Estimated by a model fitted to DFT

ML-estimated r²SCAN+rVV10 predicts that P63/m Sr3GaN3(0001) on P-3m1 Ag2BaS2(0001) has a work of separation of 1.41 J/m². ML-estimated r²SCAN+rVV10 gives Ta2C(0001) covered by K(110) (remark: this method has passed no lab check, and failed one on pairs that react) a work of separation of 1.01 J/m².